- Si15H17N3O in P-1: ML-r²SCAN+rVV10 shifted to the HSE06 gap Abbe value 11.4
- PrKSe2 in R-3m, at 300 kelvin: ML-r²SCAN+rVV10 4ph percentage of the scattering rate of heat-carrying modes 11.3